# Properties predicted by machine learning for materials that may not exist (not calculations)

ML-DFT (r2SCAN) gives Cd1 Ge2 H2 O12 Se2 (P2/m) an estimated least direct gap slope with log volume of -4.0 eV.
ML-r2SCAN with spin–orbit coupling gives Si2P5H9C4O4 (P-1) a conduction spin splitting of 0 meV.
ML-hybrid DFT (HSE06) gives Er4CdS7 (Cm) a density of 6.3 g/cm³.
ML-r2SCAN+rVV10 predicts that CdC4O4·2H2O (P21/c) has an elastic constant (C44) of 20 GPa.
ML-r2SCAN+rVV10 gives Rb2AmF6 (I4/mmm) a formation energy with spin-orbit coupling of -3.4 eV/atom.
ML-DFT (r2SCAN) gives Ba4Mg2In3 (C2/m) an interband ε2 (2 eV) of 15.
ML-DFT (r2SCAN) gives Ge1 Ni3 Si2 (P21/m) an interband ε2 (1 eV) of 20.
ML-DFT (r2SCAN) predicts that Ga1 Pt3 Ru3 Sb1 Sr3 (P-4m2) has a unscreened plasma energy of free electrons of 2.8 eV.
ML-DFT (r2SCAN) gives As1 C1 N2 Ti4 (P-6m2) an interband ε2 (1 eV) of 39.
ML-DFT (r2SCAN) predicts that Cu3RhF8 (C2) has a lead of parallel spins over the best other order of 1 meV per magnetic atom.
ML-DFT (r2SCAN) predicts that Ir3 Pd1 Pt1 Sb4 Si4 V3 (C2) has a states at Fermi level of 0.29 per eV per atom.
ML-HSE06 with spin–orbit coupling gives the junction between Mg0.8125Cd0.1875S and AlP0.3125As0.6875 grown on GaAs(110) an estimated first layer's gap of 3.9 eV.
ML-DFT (r2SCAN) gives Co2 Nb1 Y1 (P4/mmm) a hydrostatic bulk modulus of 118 GPa.
ML-r2SCAN shifted to the HSE06 gap gives Cd1 Na1 Np1 O5 (C2/c) an onset of direct absorption at 10 per μm of 3.8 eV.
ML-DFT (r2SCAN) predicts that Ag1 La1 Zn1 (P-6m2) has an interband ε2 (5 eV) of 5.8.
ML-r2SCAN+rVV10 predicts that Sr7Zr3Ti7Sb18 (R-3m) has a resistivity times mean free path along worst axis of 143 ×10⁻¹⁶ Ω m².
ML-DFT (r2SCAN) gives Ga8 Pd3 Sr3 (Immm) a bulk over shear modulus of 1.7.
ML-DFT (r2SCAN) predicts that Fe1 In3 Ni4 Ru3 Sn1 Zn4 (P4/nmm) has an absorption of a small sphere in water (700 to 1350 nm) of 4.9 μm²/μm³.
ML-DFT (r2SCAN) predicts that Ag1 Al3 La3 Sr2 (P-62m) has an interband ε2 (1.5 eV) of 26.
ML-r2SCAN shifted to the HSE06 gap predicts that Al1 Li3 N1 Na3 O6 (P-1) has a refractive index at 589 nm of 1.6.
ML-r2SCAN+U gives NaNi2Al2SbSn2O12 (C2) a largest atomic moment of 1.7 μB.
ML-DFT (r2SCAN) predicts that CrHf2Se4 (C2/m) has a hydrostatic bulk modulus of 63 GPa.
ML-DFT (r2SCAN) predicts that Al2 B1 Ga5 Mn7 Ru1 Sc4 (I-4m2) has a states at the Fermi level of 0.48 per eV per atom.
ML-DFT (r2SCAN) gives Ca3Al2GaNi3 (P-42m) a wavelength (dip in reflectance) of 530 nm.